Estimated by a model fitted to DFT

Al(111)/Ti-terminated Ti$_5$Si$_3$(10$\bar{1}$1) interface by ML-predicted r2SCAN+rVV10 (remark: this method has passed no lab check, and failed one on pairs that react) → separation work 2.97 J/m²
B2 YAg(100)/orthorhombic ZnSiN$_2$(010) stack by ML-predicted r2SCAN+rVV10 (remark: this method failed a lab check: work of separation) → ideal work of separation (W$_{sep}$) 3.32 J/m²
Fm-3m LaTe(100) on Cmcm FeAl6(001) by ML-predicted r2SCAN+rVV10 → ideal work of separation (W$_{sep}$) 1.27 J/m²
R-3m CuRhO2(10-14) on Fm-3m CaF2(110) by ML-predicted r2SCAN+rVV10 → ideal work of separation (W$_{sep}$) 0.44 J/m²
cubic HfO$_2$(111)/trigonal La$_2$O$_3$(01$\bar{1}$1) stack by ML-predicted r2SCAN+rVV10 → ideal work of separation (W$_{sep}$) 1.04 J/m²
tetragonal Nb$_4$O$_5$(100)/body-centered tetragonal In(001) stack by ML-predicted r2SCAN+rVV10 → ideal work of separation (W$_{sep}$) 2.04 J/m²
rhombohedral Bi$_4$Se$_3$(0001)/hexagonal NbAu$_2$(11$\bar{2}$0) stack by ML-predicted r2SCAN+rVV10 → ideal work of separation (W$_{sep}$) 1.35 J/m²
orthorhombic LiC(011)/monoclinic NdS$_2$(100) stack by ML-predicted r2SCAN+rVV10 → ideal work of separation (W$_{sep}$) 0.58 J/m²
cubic BaO(100)/δ-ZnCl$_2$(010) stack by ML-predicted r2SCAN+rVV10 → ideal work of separation (W$_{sep}$) 0.78 J/m²
cubic TiN(100)/hexagonal YCu$_5$(10$\bar{1}$0) stack by ML-predicted r2SCAN+rVV10 → ideal work of separation (W$_{sep}$) 1.54 J/m²
rhombohedral MgPdF$_6$(11$\bar{2}$0)/tetragonal PbTiO$_3$(100) stack by ML-predicted r2SCAN+rVV10 → ideal work of separation (W$_{sep}$) 1.02 J/m²
trigonal TiTe$_2$(0001)/cubic Li$_2$Se(111) stack by ML-predicted r2SCAN+rVV10 (remark: this method failed a lab check: work of separation) → ideal work of separation (W$_{sep}$) 0.28 J/m²